Task: estimate the ML-DFT (r2SCAN) result for orthorhombic Mn3Ti2SnO12 in Cmm2, #35.
Answer: heat of formation -2.36 eV per atom